compound & space group & theory & work function φ [eV] \\
\hline
Ca4Ge3TePd2Pt6 (1 1 0) & Pnma, No. 62 & ML-LDA & 4.02 \\